InGaP₂ covered by a-Zn₀.₆Sc₀.₄O₁.₂ by ML-r²SCAN with hybrid band edges (remark: a learned potential made the glass; this method failed a lab check) -> conduction band offset (Zn₀.₆Sc₀.₄O₁.₂ relative to InGaP₂) 0.6 eV
In₀.₄₃₇₅Al₀.₅₆₂₅As/CdS₀.₅Se₀.₅ heterojunction grown on GaSb(001) by ML-HSE06 with spin–orbit coupling (remark: this method failed a lab check) -> CBO (CdS₀.₅Se₀.₅ − In₀.₄₃₇₅Al₀.₅₆₂₅As) -0.4 eV
amorphous La29Si29Al26V16 oxide by ML-r2SCAN (remark: a learned potential made the glass) -> formation energy per atom -3.2 eV atom⁻¹
In₀.₈₁₂₅Al₀.₁₈₇₅As/Al₀.₉₃₇₅Ga₀.₀₆₂₅As₀.₄₃₇₅Sb₀.₅₆₂₅ heterojunction grown on InP(110) by ML-HSE06 with spin–orbit coupling (remark: this method failed a lab check) -> VBO (In₀.₈₁₂₅Al₀.₁₈₇₅As − Al₀.₉₃₇₅Ga₀.₀₆₂₅As₀.₄₃₇₅Sb₀.₅₆₂₅) -0.1 eV
Cmce Bi2TeO6(010) on Pa-3 MgSe2(100) by ML-r²SCAN+rVV10 with HSE06 band edges -> VBO (Bi₂TeO₆ − MgSe₂) -1.8 eV
YPt3Ga (space group P4mm), (111) surface by ML-r2SCAN -> surface energy per unit area 1.4 J m-2
InGaFeRhO6 (space group C2221) by ML-r²SCAN+U -> predicted band gap 1.5 eV
2L-YAgP₂Se₆ by ML-r²SCAN+rVV10 (remark: this method failed a lab check) -> W_sep 0.25 J m-2
MgS/In₀.₇₅Al₀.₁₈₇₅Ga₀.₀₆₂₅P heterojunction grown on GaAs(001) by ML-HSE06 with spin–orbit coupling (remark: this method failed a lab check) -> CBO (In₀.₇₅Al₀.₁₈₇₅Ga₀.₀₆₂₅P − MgS) -0.5 eV
monoclinic CaCu₅V₂O₁₂(111̄) surface (space group C2) by ML-r2SCAN -> surface energy per unit area 0.8 J m-2
amorphous Se₀.₄₇Ge₀.₃₉S₀.₁₄ by ML-r²SCAN+D3 (remark: a learned potential made the glass) -> predicted gap without tail states 1.7 eV
tetragonal CoNiBe₂ (space group P4/mmm), neutral beryllium vacancy, beryllium-rich environment by ML-r2SCAN -> E_form 2.6 eV
AgMg(110) on WO3(001) (monoclinic tungsten trioxide structure) by ML-r²SCAN+rVV10 with HSE06 band edges -> n-SBH 0.1 eV
trigonal La₂Zr₂Zn₂Os₂O₁₃ (space group P3m1), T = 300 K by ML-r2SCAN -> phonon thermal conductivity of the isotopically pure crystal 2.4 W m-1 K-1
tetragonal Mg₃BeS₄ (space group I4̄2m) by ML-r2SCAN -> electron effective mass m* 0.4 mₑ
amorphous Ti50Al38Si12 oxide by an ML model of a learned potential -> specific mass 3.5 g cm⁻³
orthorhombic Ca₂Au₃Al₄Si₂ (space group Cmmm) by ML-r2SCAN -> plasma frequency 5.2 eV
trigonal RbAgPdF₆ (space group P3̄1c) by ML-r2SCAN -> E_f -1.8 eV atom⁻¹
ScInCu2SiPd14 (space group Amm2) by ML-r2SCAN -> E_f -0.4 eV atom⁻¹
triclinic Si₁₂In₁₃BF₂Se₄ (space group P1̄) by ML-r²SCAN+rVV10 -> m_h* 0.7 mₑ
Ca4MnSO8 (space group I-42m) by ML-r2SCAN -> ε(0) 16
cubic Ba₂Si₂Te (space group Fd3̄m) by ML-r2SCAN -> high-frequency dielectric constant ε_∞ 7.2
a-Al₂O₃ with a crystalline MoWC₂ metal gate by ML-r2SCAN (remark: a learned potential made the glass) -> rigid work of separation 1.0 J m-2
orthorhombic SnTa₂Se₄(211) surface (space group Imm2) by ML-r2SCAN -> work function 4.6 eV